Estimates from a network trained on simulations

Calculations on CaZn₂As₂(10-11) covered by TiTc(110), lattice match 3 with ML-r²SCAN+rVV10 with HSE06 band edges (remark: this method failed a lab check) yield an electron injection barrier of 0.56 eV.